Machine-learning estimates for possibly hypothetical materials

Task: estimate the ML-r2SCAN+rVV10 with HSE06 band edges result for the MgSiN<sub>2</sub> (100) (β-NaFeO2 structure)–Pt (111) interface.
Answer: n-type Schottky barrier 3.65 eV

Task: estimate the ML-r2SCAN+rVV10 result for C<sub>10</sub>H<sub>18</sub>N<sub>4</sub>O<sub>3</sub> [#63].
Answer: effective mass (holes) 5.6 m0

Q: What does ML-r2SCAN0 give for Ba<sub>3</sub>Hf<sub>2</sub>O<sub>7</sub> [#139]?
A: The estimated band gap is 6.33 eV.

Q: What does ML-r2SCAN+rVV10 give for KTmSnSe<sub>4</sub> [#4]?
A: The shear elastic modulus is 14.8 GPa.

Task: estimate the ML model of a dielectric-dependent hybrid with spin–orbit coupling result for the SrZrO<sub>3</sub>–BaSn<sub>0.5</sub>Ge<sub>0.5</sub>O<sub>3</sub> heterointerface, pseudomorphic on CaSnO<sub>3</sub>(001) (remark: this method failed a lab check).
Answer: barrier height for holes going from SrZrO<sub>3</sub> to BaSn<sub>0.5</sub>Ge<sub>0.5</sub>O<sub>3</sub> -0.16 eV

Q: What does ML-r2SCAN+rVV10 with HSE06 band edges give for the Al<sub>2</sub>O<sub>3</sub> (01−12) (corundum structure)–TiN (001) interface?
A: The n-type Schottky barrier is 3.33 eV.

Q: What does ML-r2SCAN+rVV10 give for hafnium zirconium silicon oxynitride glass (Zr/(Hf+Zr+Si) = 0.29, Si/(Hf+Zr+Si) = 0.23, N/(N+O) = 0.14) (remark: a learned potential made the glass)?
A: The Young's modulus (Y) is 133 GPa.

Q: What does ML-r2SCAN+rVV10 give for F-43m BAs(110) on Ima2 Ba2In2O5(100) (remark: this method failed a lab check)?
A: The ideal work of separation (W<sub>sep</sub>) is 2.25 J/m^2.

Task: estimate the ML-r2SCAN+rVV10 result for La<sub>0.55</sub>Zr<sub>0.39</sub>Hf<sub>0.06</sub>O<sub>1.72</sub> glass (remark: a learned potential made the glass).
Answer: E<sub>form</sub> -3.73 eV atom⁻¹

Task: estimate the ML-DFT (r2SCAN) result for Ba<sub>5</sub>CaO<sub>6</sub> [#12].
Answer: effective mass (holes) 1.26 m0

Q: What does ML-r2SCAN+rVV10 give for Cs<sub>3</sub>Rb<sub>2</sub>Zn<sub>5</sub>Cd<sub>5</sub>Cl<sub>25</sub> [#15]?
A: The conduction-band effective mass is 0.47 m0.

Task: estimate the ML-DFT (r2SCAN) result for lanthanum hafnium zirconium oxynitride glass (Hf/(La+Hf+Zr) = 0.28, Zr/(La+Hf+Zr) = 0.08, N/(N+O) = 0.39) (remark: a learned potential made the glass).
Answer: static dielectric constant ε<sub>0</sub> 26.0

Q: What does ML-r2SCAN with HSE06 band edges give for TaPd<sub>2</sub> on a 4H-SiC (000-1) substrate (remark: this method failed a lab check)?
A: The n-type Schottky barrier is 1.24 eV.

Task: estimate the ML-DFT (r2SCAN) result for silicon strontium lanthanum oxynitride glass (Sr/(Si+Sr+La) = 0.23, La/(Si+Sr+La) = 0.14, N/(N+O) = 0.06) (remark: a learned potential made the glass).
Answer: estimated energy gap including band tails 3.92 eV

Task: estimate the ML-HSE06 with spin–orbit coupling result for the In<sub>0.4375</sub>Ga<sub>0.5625</sub>As–Hg<sub>0.4375</sub>Mg<sub>0.5625</sub>Se heterointerface, pseudomorphic on Zn<sub>0.4375</sub>Cd<sub>0.5625</sub>Se(110) (remark: this method failed a lab check).
Answer: barrier height for holes going from In<sub>0.4375</sub>Ga<sub>0.5625</sub>As to Hg<sub>0.4375</sub>Mg<sub>0.5625</sub>Se 0.88 eV

Q: What does ML-HSE06 with spin–orbit coupling give for GaAs/In0.3125Al0.625Ga0.0625As on GaAs(110) (remark: this method failed a lab check)?
A: The barrier height for holes going from GaAs to In<sub>0.3125</sub>Al<sub>0.625</sub>Ga<sub>0.0625</sub>As is 0.17 eV.

Task: estimate the ML-hybrid DFT (HSE06) result for Pm on Ca's site in CaBi6V4O20 [P-1] (remark: further charges may be stable; 4f levels left out).
Answer: (+/0) thermodynamic transition level above the valence band edge 3.07 eV

Q: What does ML-DFT (r2SCAN) give for a neutral Pb monovacancy (V<sub>Pb</sub>) in Ag<sub>2</sub>Au<sub>7</sub>Pb<sub>12</sub> [#147] (Pb-rich)?
A: The formation enthalpy is 0.66 eV.

Task: estimate the ML-hybrid DFT (HSE06) result for BaSrTaAlSe<sub>3</sub>S<sub>3</sub> [#3].
Answer: estimated band gap 1.92 eV

Task: estimate the ML-DFT (r2SCAN) result for VMo3P2 [Immm].
Answer: electrical resistivity at 300 K 44.8 μΩ cm

Q: What does ML-DFT (r2SCAN) give for MnFePt<sub>4</sub> [#65]?
A: The intraband plasma frequency is 4.79 eV.

Q: What does ML-r2SCAN+rVV10 with HSE06 band edges give for a film of M-LiTa<sub>3</sub>O<sub>8</sub> (010) on cubic BaS (100)?
A: The barrier height for holes going from LiTa<sub>3</sub>O<sub>8</sub> to BaS is -2.41 eV.

Task: estimate the ML-DFT (PBEsol) result for Zr<sub>2</sub>Cr<sub>2</sub>Co<sub>3</sub>Ru<sub>3</sub> [#227].
Answer: electrical resistivity at 300 K 103 μΩ cm

Task: estimate the ML-r2SCAN+rVV10 result for the Ga-terminated Ti<sub>2</sub>GaC (0001) (211 MAX structure)–Fe (110) interface (remark: this method failed a lab check).
Answer: separation work 3.85 J/m^2